Estimates for ideal, clean interfaces

{"formula": "film of NbPd3 (101) on Mo3Si (110)", "xc": "ML-estimated r2SCAN+rVV10", "work of separation W_sep [J/m^2]": 5.4}